Machine-learning estimates for possibly hypothetical materials (not first-principles results):

When GaAs0.6875Sb0.3125/In0.375Ga0.625As0.4375P0.5625 on GaAs(001) is calculated with ML-HSE06 + SOC (remark: this method failed a lab check), the hole barrier from the first layer into the second is 0.7 eV.

When In$_x$Ga$_{1-x}$As (x = 0.4375)/GaSb, (110) orientation, at the in-plane lattice constant of GaSb is calculated with ML-HSE06 + SOC (remark: this method failed a lab check), the hole barrier from the first layer into the second is -0.4 eV.

We ran ML-HSE06 + SOC on In$_x$Al$_{1-x}$P (x = 0.5625)/MgSe$_{1-x}$Te$_x$ (x = 0.125), (001) orientation, at the in-plane lattice constant of In$_{0.375}$Al$_{0.625}$As (remark: this method failed a lab check) and found that its hole barrier from the first layer into the second is 0.7 eV.

When InAs/Al$_x$Ga$_{1-x}$Sb (x = 0.9375), (001) orientation, at the in-plane lattice constant of GaSb is calculated with ML-HSE06 + SOC (remark: this method failed a lab check), the hole barrier from the first layer into the second is -0.2 eV.

We ran ML-HSE06 + SOC on In0.5Ga0.5Sb/AlSb on GaSb(001) (remark: this method failed a lab check) and found that its hole barrier from the first layer into the second is 0.6 eV.

We ran ML-HSE06 + SOC on Si$_{1-x}$Ge$_x$ (x = 0.90625)/Si$_{0.125}$Ge$_{0.78125}$Sn$_{0.09375}$, (001) orientation, at the in-plane lattice constant of Si$_{0.75}$Ge$_{0.25}$ (remark: this method failed a lab check) and found that its hole barrier from the first layer into the second is -0.2 eV.

We ran ML-HSE06 + SOC on ZnS$_{1-x}$Se$_x$ (x = 0.875)/ZnS$_{1-x}$Se$_x$ (x = 0.125), (110) orientation, at the in-plane lattice constant of GaAs (remark: this method failed a lab check) and found that its hole barrier from the first layer into the second is 0.3 eV.

When In0.0625Al0.9375P/In0.3125Al0.6875As0.0625P0.9375 on Ge(110) is calculated with ML-HSE06 + SOC (remark: this method failed a lab check), the hole barrier from the first layer into the second is -0.1 eV.

We ran ML-HSE06 + SOC on Ge/GaAs$_{1-x}$Sb$_x$ (x = 0.125), (001) orientation, at the in-plane lattice constant of Si$_{0.25}$Ge$_{0.75}$ (remark: this method failed a lab check) and found that its hole barrier from the first layer into the second is 0.4 eV.

We ran ML-HSE06 + SOC on GaAs$_{1-x}$Sb$_x$ (x = 0.6875)/In$_{0.25}$Al$_{0.6875}$Ga$_{0.0625}$As, (001) orientation, at the in-plane lattice constant of InAs (remark: this method failed a lab check) and found that its hole barrier from the first layer into the second is 0.6 eV.

When In$_{0.1875}$Al$_{0.8125}$As$_{0.5625}$Sb$_{0.4375}$/Hg$_x$Mg$_{1-x}$Se (x = 0.25), (001) orientation, at the in-plane lattice constant of Hg$_{0.25}$Mg$_{0.75}$Se is calculated with ML-HSE06 + SOC (remark: this method failed a lab check), the hole barrier from the first layer into the second is 1.3 eV.

We ran ML-HSE06 + SOC on AlP/In$_x$Ga$_{1-x}$As (x = 0.875), (001) orientation, at the in-plane lattice constant of GaAs (remark: this method failed a lab check) and found that its hole barrier from the first layer into the second is -1.2 eV.

We ran ML-HSE06 + SOC on Zn$_x$Cd$_{1-x}$Se (x = 0.375)/GaAs, (110) orientation, at the in-plane lattice constant of GaAs (remark: this method failed a lab check) and found that its hole barrier from the first layer into the second is -0.7 eV.

We ran ML-HSE06 + SOC on In0.3125Al0.6875As0.3125P0.6875/Hg0.3125Zn0.6875Se on In0.125Ga0.875As(001) (remark: this method failed a lab check) and found that its hole barrier from the first layer into the second is 0.0 eV.

When In$_x$Ga$_{1-x}$As (x = 0.4375)/Zn$_x$Cd$_{1-x}$Se (x = 0.5625), (001) orientation, at the in-plane lattice constant of GaAs is calculated with ML-HSE06 + SOC (remark: this method failed a lab check), the hole barrier from the first layer into the second is 0.9 eV.

We ran ML-HSE06 + SOC on ZnS0.8125Te0.1875/GaAs0.9375P0.0625 on ZnSe(001) (remark: this method failed a lab check) and found that its hole barrier from the first layer into the second is -0.8 eV.

We ran ML-HSE06 + SOC on Al$_x$Ga$_{1-x}$Sb (x = 0.125)/In$_x$Ga$_{1-x}$Sb (x = 0.4375), (001) orientation, at the in-plane lattice constant of GaSb (remark: this method failed a lab check) and found that its hole barrier from the first layer into the second is -0.2 eV.

When Hg$_{0.4375}$Cd$_{0.5625}$Se$_{0.8125}$Te$_{0.1875}$/GaSb, (001) orientation, at the in-plane lattice constant of GaSb is calculated with ML-HSE06 + SOC (remark: this method failed a lab check), the hole barrier from the first layer into the second is -0.8 eV.

When AlN/In$_x$Al$_{1-x}$N (x = 0.1875), (0001) orientation, at the in-plane lattice constant of ZnO is calculated with ML-HSE06 + SOC (remark: this method failed a lab check), the hole barrier from the first layer into the second is -0.1 eV.

When Cd$_x$Mg$_{1-x}$Se (x = 0.3125)/GaAs$_{1-x}$P$_x$ (x = 0.125), (001) orientation, at the in-plane lattice constant of GaAs is calculated with ML-HSE06 + SOC (remark: this method failed a lab check), the hole barrier from the first layer into the second is -1.3 eV.

When Hg$_{0.6875}$Cd$_{0.3125}$S$_{0.0625}$Se$_{0.9375}$/In$_{0.25}$Ga$_{0.75}$As$_{0.375}$Sb$_{0.625}$, (001) orientation, at the in-plane lattice constant of In$_{0.1875}$Al$_{0.8125}$As$_{0.5}$Sb$_{0.5}$ is calculated with ML-HSE06 + SOC (remark: this method failed a lab check), the hole barrier from the first layer into the second is -0.7 eV.

We ran ML-HSE06 + SOC on Zn$_x$Cd$_{1-x}$Se (x = 0.4375)/Cd$_{0.3125}$Mg$_{0.6875}$S$_{0.0625}$Se$_{0.9375}$, (001) orientation, at the in-plane lattice constant of InAs$_{0.3125}$P$_{0.6875}$ (remark: this method failed a lab check) and found that its hole barrier from the first layer into the second is 0.5 eV.

We ran ML-HSE06 + SOC on Zn$_{0.125}$Cd$_{0.8125}$Mg$_{0.0625}$Te/ZnTe, (110) orientation, at the in-plane lattice constant of ZnTe (remark: this method failed a lab check) and found that its hole barrier from the first layer into the second is 0.2 eV.

When In$_x$Ga$_{1-x}$As (x = 0.4375)/In$_{0.4375}$Al$_{0.125}$Ga$_{0.4375}$As, (001) orientation, at the in-plane lattice constant of In$_{0.5}$Al$_{0.5}$Sb is calculated with ML-HSE06 + SOC (remark: this method failed a lab check), the hole barrier from the first layer into the second is 0.1 eV.